Machine-learning estimates, not calculations

estimated r2SCAN+rVV10 predicts that I4/mcm Ni2B(101) on R-3m SrZrN2(10-14) (remark: this method failed a lab check: work of separation) has a work of interfacial separation of 2.4 J m⁻².
estimated r2SCAN+rVV10 gives a Ti (10-10) (P63/mmc)/Nb3Si2 (100) (P4/mbm) junction a work of interfacial separation of 4.7 J m⁻².
estimated r2SCAN+rVV10 gives a LaZn (100) (Pm-3m)/TiN (100) (Fm-3m) junction a work of interfacial separation of 1.7 J m⁻².
estimated r2SCAN+rVV10 gives an Os (0001) (P63/mmc)/InGaP2 (112) (P-4m2) [zincblende (110)] junction (remark: this method failed a lab check: work of separation) a work of interfacial separation of 3.2 J m⁻².
estimated r2SCAN+rVV10 gives a NbRh3 (100) (Pm-3m)/Pd2B (010) (Pnnm) junction a work of interfacial separation of 4 J m⁻².
estimated r2SCAN+rVV10 predicts that a Cu2SnTe3 (101) (Imm2)/TbMg (100) (Pm-3m) junction has a work of interfacial separation of 2.2 J m⁻².
estimated r2SCAN+rVV10 predicts that an Er (0001) (P63/mmc)/CaSe (100) (Fm-3m) junction (remark: this method failed a lab check: work of separation) has a work of interfacial separation of 1 J m⁻².
estimated r2SCAN+rVV10 predicts that an Ir2P (100) (Fm-3m)/ZnSiAs2 (100) (I-42d) junction (remark: this method failed a lab check: work of separation) has a work of interfacial separation of 3.4 J m⁻².
estimated r2SCAN+rVV10 predicts that a BaMoO3 (100) (Pm-3m)/BaSrTi2O6 (110) (I4mm) [perovskite (100)] junction (remark: this method failed a lab check: work of separation) has a work of interfacial separation of 2.9 J m⁻².
estimated r2SCAN+rVV10 gives a Ru7B3 (10-10) (P63mc)/YbIn (100) (Pm-3m) junction a work of interfacial separation of 3.2 J m⁻².
estimated r2SCAN+rVV10 gives a Re (10-10) (P63/mmc)/PdTe2 (0001) (P-3m1) junction a work of interfacial separation of 2.3 J m⁻².
estimated r2SCAN+rVV10 gives a Rh (100) (Fm-3m)/PtSi (011) (Pnma) junction a work of interfacial separation of 4.2 J m⁻².
estimated r2SCAN+rVV10 predicts that Pbam Ru5Si3(010) on P42/mnm IrO2(100) has a work of interfacial separation of 3.5 J m⁻².
estimated r2SCAN+rVV10 predicts that a ScRh3 (110) (Pm-3m)/Rb2PtS2 (013) (Immm) junction (remark: this method failed a lab check: work of separation) has a work of interfacial separation of 1.8 J m⁻².
estimated r2SCAN+rVV10 predicts that R-3m LiPb(10-11) on Cmcm YSi(111) has a work of interfacial separation of 1.3 J m⁻².
estimated r2SCAN+rVV10 gives a SnSe2 (0001) (P-3m1)/Ba3MgNb2O9 (0001) (P-3m1) junction a work of interfacial separation of 0.5 J m⁻².
estimated r2SCAN+rVV10 gives a PbTiO3 (100) (P4mm)/SrSnO3 (010) (Pnma) junction a work of interfacial separation of 3 J m⁻².
estimated r2SCAN+rVV10 predicts that an In (110) (I4/mmm)/Fe3Al2Si4 (001) (Cmcm) junction has a work of interfacial separation of 2.3 J m⁻².
estimated r2SCAN+rVV10 predicts that F-43m BP(100) on P42/mnm ZnF2(110) has a work of interfacial separation of 1.2 J m⁻².
estimated r2SCAN+rVV10 predicts that a Ti2GaC (0001) (P63/mmc)/ZnSe (110) (F-43m) junction (remark: this method failed a lab check: work of separation) has a work of interfacial separation of 2.7 J m⁻².
estimated r2SCAN+rVV10 predicts that an Ag (001)/Si-terminated Mo5Si3 (110) stack (remark: this method has passed no lab check, and failed one on pairs that react) has a work of separation (WoS) of 2 J m⁻².
estimated r2SCAN+rVV10 predicts that P-4m2 InGaSb2(001) [zincblende (100)] on I-42m Cu2HgGeS4(110) has a work of interfacial separation of 0.8 J m⁻².
estimated r2SCAN+rVV10 predicts that Fm-3m Co2MnGa(100) on P-3m1 MgAl2C2(0001) (remark: this method failed a lab check: work of separation) has a work of interfacial separation of 3.1 J m⁻².
estimated r2SCAN+rVV10 predicts that Fm-3m ThSe(100) on Pnnm FeSe2(101) (remark: this method failed a lab check: work of separation) has a work of interfacial separation of 1.9 J m⁻².
estimated r2SCAN+rVV10 predicts that a SiO2 (100) (I-42d)/LiNbO2 (0001) (P63/mmc) junction has a work of interfacial separation of 1.3 J m⁻².
estimated r2SCAN+rVV10 predicts that a Mo (110) (Im-3m)/PbS (100) (Fm-3m) junction (remark: this method failed a lab check: work of separation) has a work of interfacial separation of 2.6 J m⁻².
estimated r2SCAN+rVV10 predicts that a Be (0001)/corundum-type Al2O3 (11−20) stack (remark: this method failed a lab check: a work of adhesion's change between two substrates) has a work of separation (WoS) of 1.2 J m⁻².
estimated r2SCAN+rVV10 gives a PtCoO2 (0001) (R-3m)/TlBiS2 (10-14) (R-3m) junction (remark: this method failed a lab check: work of separation) a work of interfacial separation of 3.1 J m⁻².
estimated r2SCAN+rVV10 predicts that a Te (10-10) (P3121)/Cu2CdSiTe4 (110) (I-42m) junction has a work of interfacial separation of 0.4 J m⁻².
estimated r2SCAN+rVV10 gives a LaPt2 (111) (Fd-3m)/PdCoO2 (0001) (R-3m) junction a work of interfacial separation of 4.8 J m⁻².
estimated r2SCAN+rVV10 predicts that a Ga2O3 (01-12) (R-3c)/Ba2ZrO4 (110) (I4/mmm) junction has a work of interfacial separation of 1.7 J m⁻².
estimated r2SCAN+rVV10 gives a HfSiS (001) (P4/nmm)/Zr3AlN (010) (Cmcm) junction a work of interfacial separation of 2.4 J m⁻².